Surrogate-model predictions

Task: estimate the ML-estimated r2SCAN+rVV10 result for Ni(001) bonded to rhombohedral trifluoride-structured AlF3(01−12) (remark: this method failed a lab check: a work of adhesion's change between two substrates).
Answer: work of separation 0.49 J/m2

Task: estimate the ML-estimated r2SCAN+rVV10 result for Fd-3m LaPt2(111) on P42/m La2Pd2O5(110) (remark: this method failed a lab check: work of separation).
Answer: work of separation 3.02 J/m2

Task: estimate the ML-estimated r2SCAN+rVV10 result for orthorhombic Rb2PtS2(011) covered by hexagonal WS2(0001).
Answer: work of separation 0.33 J/m2

Q: What does ML-estimated r2SCAN+rVV10 give for cubic Ir(111) covered by cubic YPd3(110)?
A: The work of separation is 3.67 J/m2.